Estimates, from a fitted model

# ML-estimated room-temperature thermal conductivity [W/(cm K)]; ML-estimated enthalpy of formation from the elements [eV/atom]; ML-estimated Young's modulus [GPa]
MnNbS3: 0.0361 -1.17 97
Br6Mo3Se7Te: 0.0093 -0.46 22.9
Mn1.56CuGe0.44S4: 0.0166 -0.67 74
aluminum monosulfide (R3m): 0.125 -1.21 53
Ca2MoNbO6: 0.0305 -2.93 200
Zr(PO4)F: 0.0418 -3.25 135
samarium pyrogermanate: 0.0256 -2.91 154
Pt2RbS3: 0.0325 -0.70 37.3
Ti3Rh: 0.103 -0.50 56
CeSe2Tl: 0.0103 -1.56 53
S3ScY: 0.0184 -2.28 93
La2MnO12Se4: 0.0151 -1.96 63
ErGa3O10Sr4: 0.0185 -2.94 125
Cl2CuSeTl: 0.0051 -0.64 29.4
BiCl2SeTl: 0.00461 -0.80 34.1
TiO1.94Se0.06: 0.0477 -3.19 216